zinc telluride (110) (F-43m) on a magnesium telluride (11-20) (P6_3mc) substrate was studied in ML-r2SCAN+rVV10 (remark: this method failed a lab check), where its interfacial work of separation equals 0.50 J m⁻². Within ML-r2SCAN+rVV10, Fm-3m KBr(100) on P-3m1 CaZn2P2(0001), fit 2 (remark: this method failed a lab check) is found to have an interfacial work of separation of 0.35 J m⁻². scandium(III) sulfide (001) (Fddd) on a HZO(101) (P-1) [baddeleyite (-101)] substrate was studied in ML-r2SCAN+rVV10 (remark: this method failed a lab check), where its interfacial work of separation equals 1.45 J m⁻². Within ML-r2SCAN+rVV10, P3121 AlPO4(10-10) on R-3m NaYS2(0001) (remark: this method failed a lab check) is found to have an interfacial work of separation of 0.38 J m⁻². Within ML-r2SCAN+rVV10, NbGa3(101) (I4/mmm) on a ScAl3N4(010) (Cm) [wurtzite (11-20)] substrate (remark: this method failed a lab check) is found to have an interfacial work of separation of 1.87 J m⁻². Within ML-r2SCAN+rVV10, P63mc CdBr2(0001) [4H polytype] on Fm-3m K2Te(111), fit 2 (remark: this method failed a lab check) is found to have an interfacial work of separation of 0.13 J m⁻². Within ML-r2SCAN+rVV10, titanium disulfide (0001) (P-3m1) on a KErS2(10-14) (R-3m) substrate (remark: this method failed a lab check) is found to have an interfacial work of separation of 0.39 J m⁻². P-3m1 Nd2O2Se(0001) on Pm-3m FeNi3(111) was studied in ML-r2SCAN+rVV10 (remark: this method failed a lab check), where its interfacial work of separation equals 1.83 J m⁻². Cu15Si4(110) (I-43d) on a copper gallium sulfide (110) (I-42d) substrate was studied in ML-r2SCAN+rVV10 (remark: this method failed a lab check), where its interfacial work of separation equals 1.44 J m⁻². Within ML-r2SCAN+rVV10, rubidium auride oxide (110) (Pm-3m) on a germanium monosulfide (110) (Fm-3m) substrate (remark: this method failed a lab check) is found to have an interfacial work of separation of 0.39 J m⁻². Within ML-r2SCAN+rVV10, InGaAs2(100) (P-4m2) [zincblende (110)] on a lanthanum copper oxyselenide (102) (P4/nmm) substrate (remark: this method failed a lab check) is found to have an interfacial work of separation of 0.72 J m⁻². Pm-3m NiAl(111) on R-3m Ca3P2O8(0001) was studied in ML-r2SCAN+rVV10 (remark: this method failed a lab check), where its interfacial work of separation equals 1.05 J m⁻². Within ML-r2SCAN+rVV10, yttrium dodecaboride (110) (Fm-3m) on a distrontium germanide (100) (Pnma) substrate (remark: this method failed a lab check) is found to have an interfacial work of separation of 1.94 J m⁻². sodium chloride (100) (Fm-3m) on a titanium trialuminide (001) (I4/mmm) substrate was studied in ML-r2SCAN+rVV10 (remark: this method failed a lab check), where its interfacial work of separation equals 0.51 J m⁻². dinickel germanide (101) (Pnma) on a scandium trialuminide (111) (Pm-3m) substrate was studied in ML-r2SCAN+rVV10 (remark: this method failed a lab check), where its interfacial work of separation equals 3.24 J m⁻². niobium(110) (Im-3m) on a Sr3P4(010) (Fdd2) substrate was studied in ML-r2SCAN+rVV10 (remark: this method failed a lab check), where its interfacial work of separation equals 2.32 J m⁻². Within ML-r2SCAN+rVV10, thallium hexachloroplatinate (111) (Fm-3m) on a bismuth oxyselenide (101) (I4/mmm) substrate, lattice match 3 (remark: this method failed a lab check) is found to have an interfacial work of separation of 0.32 J m⁻². potassium oxide (110) (Fm-3m) on a barium antimonate (10-11) (P-31m) substrate was studied in ML-r2SCAN+rVV10 (remark: this method failed a lab check), where its interfacial work of separation equals 1.40 J m⁻². Within ML-r2SCAN+rVV10, palladium silicide (10-10) (P-62m) on a scandium monosulfide (100) (Fm-3m) substrate (remark: this method failed a lab check) is found to have an interfacial work of separation of 1.73 J m⁻². Within ML-r2SCAN+rVV10, Fm-3m Al(100) on I4/mmm Ga(001), fit 2 (remark: this method failed a lab check) is found to have an interfacial work of separation of 1.59 J m⁻². Within ML-r2SCAN+rVV10, strontium(0001) (P6_3/mmc) on a silver(111) (Fm-3m) substrate, lattice match 3 (remark: this method failed a lab check) is found to have an interfacial work of separation of 1.69 J m⁻². LaCuO2(01-12) (R-3m) on a silver gallium sulfide (101) (I-42d) substrate was studied in ML-r2SCAN+rVV10 (remark: this method failed a lab check), where its interfacial work of separation equals 0.88 J m⁻². Within ML-r2SCAN+rVV10, BaCu2S2(100) (Pnma) on a SiC2N4(100) (Pn-3m) substrate, lattice match 2 (remark: this method failed a lab check) is found to have an interfacial work of separation of 1.10 J m⁻². Within ML-r2SCAN+rVV10, R-3m CaCN2(01-12) on F-43m ScNiSb(110) (remark: this method failed a lab check) is found to have an interfacial work of separation of 0.90 J m⁻². P63/mmc BN(0001) on Pm-3m SrZrO3(100) was studied in ML-r2SCAN+rVV10 (remark: this method failed a lab check), where its interfacial work of separation equals 0.50 J m⁻². Within ML-r2SCAN+rVV10, Fm-3m TaC(100) on Cmc21 SrBi2Ta2O9(100) (remark: this method failed a lab check) is found to have an interfacial work of separation of 1.77 J m⁻². CdZnTe2(100) (P-4m2) [zincblende (110)] on a LuPd(100) (Pm-3m) substrate was studied in ML-r2SCAN+rVV10 (remark: this method failed a lab check), where its interfacial work of separation equals 1.89 J m⁻². zirconium monotelluride (10-10) (P-6m2) on a calcium sulfide (100) (Fm-3m) substrate was studied in ML-r2SCAN+rVV10 (remark: this method failed a lab check), where its interfacial work of separation equals 0.30 J m⁻². krypton difluoride (112) (I4/mmm) on a copper indium diselenide (110) (I-42d) substrate was studied in ML-r2SCAN+rVV10 (remark: this method failed a lab check), where its interfacial work of separation equals 1.65 J m⁻². Within ML-r2SCAN+rVV10, potassium phosphide (0001) (P6_3/mmc) on a zinc orthostannate (100) (Imma) [spinel (110)] substrate (remark: this method failed a lab check) is found to have an interfacial work of separation of 1.51 J m⁻². I-42d CuInS2(110) on F-43m InSb(110) was studied in ML-r2SCAN+rVV10 (remark: this method failed a lab check), where its interfacial work of separation equals 0.54 J m⁻². Within ML-r2SCAN+rVV10, TiRu(100) (Pm-3m) on an indium tantalate (110) (P2/c) substrate (remark: this method failed a lab check) is found to have an interfacial work of separation of 3.05 J m⁻².